Estimates for ideal, clean interfaces

compound & method & remark & result \\
\hline
tantalum (100) [Im$\bar{3}$m] grown on niobium-germanium (100) [Pm$\bar{3}$n] & ML-estimated r2SCAN+rVV10 & - & work per unit area to separate the interface into two free surfaces 4.5 J m-2 \\
TaRu (110) [P4/mmm] grown on iron trigallide (001) [P4$_{2}$/mnm] & ML-estimated r2SCAN+rVV10 & this method failed a lab check: work of separation & work per unit area to separate the interface into two free surfaces 3.6 J m-2 \\
copper (100) [Fm$\bar{3}$m] grown on cadmium sulfide (100) [F$\bar{4}$3m] & ML-estimated r2SCAN+rVV10 & this method failed a lab check: work of separation & work per unit area to separate the interface into two free surfaces 2 J m-2 \\
silver (001)–orthorhombic perovskite-structured yttrium orthoaluminate (001) interface & ML-estimated r2SCAN+rVV10 & this method failed a lab check: a work of adhesion's change between two substrates & reversible work per unit area to separate the interface into two free surfaces 0.9 J m-2 \\
Cu$_{3}$Au (111) [Pm$\bar{3}$m] grown on NbPd$_{3}$ (001) [I4/mmm] & ML-estimated r2SCAN+rVV10 & - & work per unit area to separate the interface into two free surfaces 3.7 J m-2 \\
P6/mmm YCu5(0001) on P63/mmc AuSn(10-10) & ML-estimated r2SCAN+rVV10 & - & work per unit area to separate the interface into two free surfaces 2.3 J m-2 \\
Fm-3m Cs2GeF6(110) on Fm-3m PbSe(110) & ML-estimated r2SCAN+rVV10 & - & work per unit area to separate the interface into two free surfaces 0.3 J m-2 \\
hafnium digermanide (021) [Cmcm] grown on yttrium diboride (10$\bar{1}$0) [P6/mmm] & ML-estimated r2SCAN+rVV10 & - & work per unit area to separate the interface into two free surfaces 3.4 J m-2 \\
tantalum (110) [Im$\bar{3}$m] grown on nickel antimonide (0001) [P6$_{3}$/mmc] & ML-estimated r2SCAN+rVV10 & - & work per unit area to separate the interface into two free surfaces 4.1 J m-2 \\
thorium (111) [Fm$\bar{3}$m] grown on erbium (0001) [P6$_{3}$/mmc] & ML-estimated r2SCAN+rVV10 & - & work per unit area to separate the interface into two free surfaces 2.5 J m-2 \\
NbRu (111) [P4/mmm] grown on scandium diboride (10$\bar{1}$1) [P6/mmm] & ML-estimated r2SCAN+rVV10 & - & work per unit area to separate the interface into two free surfaces 3.8 J m-2 \\
zirconia (111) [Fm$\bar{3}$m] grown on SmSI (0001) [R$\bar{3}$m] & ML-estimated r2SCAN+rVV10 & - & work per unit area to separate the interface into two free surfaces 0.2 J m-2 \\
P6/mmm NbAu2(10-10) on P63/mmc Tl(10-10) & ML-estimated r2SCAN+rVV10 & - & work per unit area to separate the interface into two free surfaces 2.2 J m-2 \\
calcium carbonate (10$\bar{1}$1) [R$\bar{3}$c] grown on CsCuO (010) [Cmcm] & ML-estimated r2SCAN+rVV10 & - & work per unit area to separate the interface into two free surfaces 0.8 J m-2 \\
tetrapalladium sulfide (110) [P$\bar{4}$2$_{1}$c] grown on Cu$_{3}$VS$_{4}$ (110) [P$\bar{4}$3m] & ML-estimated r2SCAN+rVV10 & this method failed a lab check: work of separation & work per unit area to separate the interface into two free surfaces 1.9 J m-2 \\
Sc(0001) on Mo2C(101) (ζ-Fe2N structure) & ML-estimated r2SCAN+rVV10 & this method has passed no lab check, and failed one on pairs that react & reversible work per unit area to separate the interface into two free surfaces 4.3 J m-2 \\
beryllium telluride (110) [F$\bar{4}$3m] grown on osmium diphosphide (101) [Pnnm] & ML-estimated r2SCAN+rVV10 & - & work per unit area to separate the interface into two free surfaces 1.1 J m-2 \\
Ti$_{3}$AlC (100) [Pm$\bar{3}$m] grown on zinc telluride (100) [F$\bar{4}$3m] & ML-estimated r2SCAN+rVV10 & this method failed a lab check: work of separation & work per unit area to separate the interface into two free surfaces 1.8 J m-2 \\
magnesium telluride (10$\bar{1}$0) [P6$_{3}$mc] grown on Bi$_{4}$Te$_{3}$ (10$\bar{1}$4) [R$\bar{3}$m] & ML-estimated r2SCAN+rVV10 & - & work per unit area to separate the interface into two free surfaces 0.5 J m-2 \\
P63/mmc Pt2B(10-10) on I41/a SrAu2O4(110) & ML-estimated r2SCAN+rVV10 & this method failed a lab check: work of separation & work per unit area to separate the interface into two free surfaces 3 J m-2 \\
YbIn (110) [Pm$\bar{3}$m] grown on antimony (0001) [R$\bar{3}$m] & ML-estimated r2SCAN+rVV10 & - & work per unit area to separate the interface into two free surfaces 1 J m-2 \\
Pbcn FeAl3Si2(100) on P3121 IrGe4(10-11) & ML-estimated r2SCAN+rVV10 & - & work per unit area to separate the interface into two free surfaces 2 J m-2 \\
strontium titanate (100) [Pm$\bar{3}$m] grown on Ba$_{3}$GeO (010) [Pnma] & ML-estimated r2SCAN+rVV10 & - & work per unit area to separate the interface into two free surfaces 1.6 J m-2 \\
Gd$_{2}$BiO$_{2}$ (001) [I4/mmm] grown on potassium magnesium fluoride (100) [Pm$\bar{3}$m] & ML-estimated r2SCAN+rVV10 & this method failed a lab check: work of separation & work per unit area to separate the interface into two free surfaces 1.4 J m-2 \\